Estimates, from a fitted model

compound | ML-estimated E_g [eV]
OsBr0.05Cl1.95O, 1.09
sodium tetrafluorobromate, 4.17
Ce0.97La0.03NiO2, 1.14
In0.12Ga1.88HgSe4, 1.91
Ga2SnSiS6, 2.45
TiCl0.9Br0.1O, 1.95
Ba3.9Sr0.1OBr6, 5.65
ScSbO3, 3.60
Rb3Bi2Cl9, 3.02
Cu2Al0.4Pb0.6O2, 1.90
Ba4Sb5NaSe12, 1.34
Eu0.7Sr0.3Ga2Te4, 1.12
Cs2BaMo2O8, 4.40
Tl2VNaS4, 1.86
Na0.96Li0.04LaSe2, 2.93
TaTlO3, 2.57